Surrogate-model predictions

| Crystal | Functional | Remark | Work of separation [J m⁻²] |
|---|---|---|---|
| δ-Ni2Si (101)/tetragonal MgH2 (101) stack | ML-estimated r2SCAN+rVV10 | this method failed a lab check: work of separation | 1.88 |
| P-62m TaN(10-10) on F-43m ZnS(110) | ML-estimated r2SCAN+rVV10 | this method failed a lab check: work of separation | 2.39 |